Surrogate-model predictions

Within ML-estimated HSE06, the S_As-Li_i complex in zinc-blende AlAs in F-43m is found to have a binding energy in the neutral charge state of 0.09 eV.
Within surrogate HSE06, a nearest-neighbor pair of tantalum substituting for gallium and a Ga_As substitution in zinc-blende GaAs in F-43m is found to have a charge-neutral pair binding energy of 2.18 eV.
The As_Si-Co_Si complex in 4H-SiC was studied in ML-HSE06, where its charge-neutral pair binding energy equals 2.41 eV.
A complex of selenium replacing an oxygen atom and a tin atom occupying an aluminum site in α-Al2O3 in R-3c was studied in ML-predicted HSE06, where its binding energy of the +3 complex equals -0.69 eV.
Ag at a Hf site next to a Ti_Zr substitution in HfZrO4 in Pc (an ordered alloy) was studied in surrogate HSE06, where its pair binding energy at total charge -1 equals 0.37 eV.
Within ML-predicted HSE06, the nearest-neighbour pair of S on the O sublattice and La on the Zn sublattice in wurtzite ZnO is found to have a complex binding energy with E_F at mid-gap of -0.16 eV.
A Na_i interstitial beside Ca substituting for Si in α-quartz SiO2 in P3221 was studied in estimated HSE06, where its binding energy (positive if they attract) (Fermi level at the conduction band's bottom) equals 0.63 eV.
A nearest-neighbor pair of Si substituting for N and B on the Ga site in wurtzite GaN in P63mc was studied in estimated HSE06, where its complex binding energy, B_Ga(+1) + Si_N(+3) → B_Ga–Si_N(+4) equals 2.69 eV.
A chromium atom at an interstitial site next to interstitial silicon in diamond cubic Si in Fd-3m was studied in estimated HSE06, where its defect-pair binding energy for Cr_i(+1) + Si_i(0) → Cr_i–Si_i(+1) equals 1.56 eV.
The Al_Sn-Si_Sn complex in rutile SnO2 was studied in ML-predicted HSE06, where its binding energy in the neutral charge state equals 0.51 eV.
Within estimated HSE06, tin at an indium site next to an extra, interstitial arsenic atom in CuAu-I ordered InGaAs2 in P-4m2 (an ordered alloy) is found to have a binding energy (positive if they attract) (Fermi level at the valence band's top) of -0.33 eV.
A complex of C in place of one O atom and Si on the Cu site in cuprite Cu2O was studied in ML-estimated HSE06, where its complex binding energy with E_F at the conduction band's bottom equals 1.15 eV.